La<sub>3</sub>Ag<sub>3</sub>Sb<sub>25</sub>Te<sub>42</sub>As<sub>7</sub> [P1] was studied in ML-r2SCAN, where its static dielectric constant equals 54.1.
Within ML-r2SCAN, the Zr-Pt-Al-In compound Zr<sub>2</sub>Pt<sub>2</sub>AlIn [Pmm2] is found to have a bulk modulus B<sub>0</sub> of 149 GPa.
Within ML-r²SCAN0, magnesium fluoride (MgF<sub>2</sub>) [P3<sub>1</sub>21] (remark: without LO-TO splitting) is found to have a highest optical phonon frequency at Γ of 610 1/cm.
Within ML-r²SCAN with HSE06 band edges, interstitial H in CaAl2O4 [Pnma] (in the growth that favours it most) (remark: further charges may be stable) is found to have a ΔH<sub>f</sub> (E<sub>F</sub> = E<sub>VBM</sub> + E<sub>g</sub>/2) of 2.04 eV.
the Pr-Cu-Sn compound PrCuSn [P6<sub>3</sub>mc] was studied in ML-r2SCAN, where its shear modulus of elasticity equals 46.5 GPa.
Within ML-HSE06, Ti vacancy in Ba3Ti2O7 [I4/mmm] (remark: further charges may be stable) is found to have an E(+/0) - E<sub>VBM</sub> of 0.90 eV.
Within ML-LDA, scandium hafnium nitride (Sc<sub>3</sub>HfN<sub>2</sub>) [P6<sub>3</sub>/mmc] is found to have an E<sub>f</sub> of -1.48 eV atom⁻¹.
amorphous GeSbSe (atomic ratio Ge:Sb:Se = 33:21:46) was studied in ML-r²SCAN+rVV10 (remark: a learned potential made the glass), where its density equals 5.05 g/cc.
In0.0625Al0.375Ga0.5625Sb/MgSe0.4375Te0.5625 on GaSb(001) was studied in ML-HSE06+SOC (remark: this method failed a lab check), where its CBO (second layer relative to the first layer) equals 0.17 eV.
The (111) surface plane of cesium thallium tin selenide (CsTlSnSe<sub>2</sub>) [C2/m] was studied in ML-r²SCAN+rVV10, where its surface energy per unit area equals 0.24 J/m^2.
P-3m1 ZrS2(0001) on F-43m GaAs(110), fit 2 was studied in ML-r²SCAN+rVV10 with HSE06 band edges, where its VBO (film relative to the substrate) equals -1.34 eV.
Within ML-r2SCAN, P and Al on each other's sites in Be2AlPN4 [Pmn21] (charge: 0) is found to have a ΔE for site exchange of a nearby atom pair of 2.19 eV.
Within ML-r²SCAN+rVV10, Sr9LaY2P9 [P321] is found to have a hole effective mass of 0.60 m_e.
Within ML-r²SCAN, quasi-harmonic to first order, the Ca-Fe-Pb compound Ca<sub>5</sub>FePb<sub>3</sub> [P6<sub>3</sub>/mcm] is found to have an α<sub>V</sub>/3 at room temperature (r2SCAN) of 18.8 ×10⁻⁶ K⁻¹.
amorphous SiO<sub>2</sub>/HfO<sub>2</sub> with a mixed-oxide dipole layer (75% Pb, 25% Sr) was studied in ML-r2SCAN (remark: a learned potential made the glass; this method failed a lab check; the HfO2 is largely crystalline), where its ΔV<sub>th</sub> equals -1.012 V.
Within ML-r2SCAN, CoGaON [Pmn2<sub>1</sub>] is found to have a predicted VBM–CBM gap of 0.74 eV.